# Properties predicted by machine learning for materials that may not exist (not calculations)

With ML-r²SCAN+U, we obtain for Mn3NiCr8O16 (space group Cm) a m*_DOS,h of 7.2 m0.
With ML-r²SCAN+rVV10, we obtain for Ag₂PoS₃ (space group No. 9) a m*_DOS,h of 2.21 m0.
Calculations on LiBa₂AtO₆ (space group No. 146) with ML-r²SCAN+U yield a m*_DOS,h of 9.4 m0.
Calculations on BaMg₅As₄ (barium magnesium arsenide) (space group No. 12) with ML-r²SCAN+rVV10 yield a m*_DOS,h of 0.79 m0.